Surrogate-model predictions

| Crystal | Theory | Remark | Work of separation [J/m²] |
|---|---|---|---|
| Fd-3m YIr2(111) on Pm-3m LaSn3(110) | estimated r²SCAN+rVV10 | - | 3.25 |
| Fd-3m YIr2(110) on Fm-3m PbSe(110) | estimated r²SCAN+rVV10 | this method failed a lab check: work of separation | 2.21 |